Surrogate-model predictions for possibly hypothetical materials (not simulated directly).

According to ML-r2SCAN with HSE06's shift, amorphous Al64Li19La9P8 oxide (remark: a learned potential made the glass; this method failed a lab check) has an estimated Tauc gap of 6.40 eV.
At the ML-r2SCAN+rVV10 level, the (131) surface of Na2Al2S3 (sodium aluminum sulfide) (space group C2/m, No. 12) shows an ionization energy of 4.69 eV.
According to ML-r2SCAN+rVV10, an orthorhombic ThSe2 (101)/hexagonal perovskite Ba5Nb4O15 (0001) junction (remark: this method failed a lab check) has a work of separation of 0.37 J/m².
At the ML-DFT-r2SCAN level, Cs3K15Rb2As10O25 (space group I-4m2) shows an electronic permittivity of 2.73.